Compound  Symmetry  Case  Functional  Remark  Result
AlNi4Zn3 intermetallic  R-3m  (10-14) facet  ML-RPBE  -  Ead of S using RPBE -1.63 eV
ScPt3Cu2 intermetallic  Pmmm  -  ML-r2SCAN  -  formation energy from the elements -0.66 eV per atom
amorphous silicon titanium oxynitride (Si0.91Ti0.09O1.263N0.491)  -  -  ML-r2SCAN  a learned potential made the glass  estimated band gap (tail states included) 2.12 eV
cubic C(100)/tetragonal Ca4P2O(001) interface  -  -  ML-r2SCAN+rVV10  this method failed a lab check  work of separation 1.42 J/m^2
Mn8Sb3As9Rh4  C2/m  (10-1) surface  ML-r2SCAN  -  surface energy 0.80 J/m^2
Mg15Ni14Pd3Pt intermetallic  P-3  -  ML-r2SCAN  -  modulus of rigidity 50 GPa
Ba4Sb2Te  I-42d  -  ML-r2SCAN and HSE06  -  static dielectric constant 17.2
Au(001) on a SnO2(101) substrate  -  -  ML-r2SCAN+rVV10  this method failed a lab check  work of separation 1.22 J/m^2
TiPd3Au  P-1  (01-1) surface  ML-BEEF-vdW, on RPBE's structures  -  energy of adsorption Ead of hydrogen at the BEEF-vdW level -0.29 eV
Cd3Co/HfSiO4  -  -  ML-r2SCAN  a learned potential made the glass; this method failed a lab check  eWF 4.02 eV
Mg4O9Sb2  C2/c  -  ML-r2SCAN+U  -  effective mass of electrons 0.38 m_0
Cd3YAl9S18  P63/m  Cd and Y on each other's sites, charge: 0  ML-r2SCAN  -  site-exchange energy for two neighboring atoms 0.88 eV
O6PbSbY  P312  (2-1-12) facet, from the bulk band edges  ML-HSE06  -  ionization potential (IP) 8.31 eV
Sr4SnTeO9  P-1  at 300 K  ML-r2SCAN  -  lattice thermal conductivity κ_pure of isotopically pure material 2.03 W m-1 K-1
Y3FeZn intermetallic  C2/m  (100) facet  ML-r2SCAN  -  work function Φ 3.01 eV
triclinic Fe3Al2Si3(001) covered by hexagonal WB2(0001)  -  -  ML-r2SCAN+rVV10 with HSE06 band edges  this method failed a lab check  n-type SBH 0.79 eV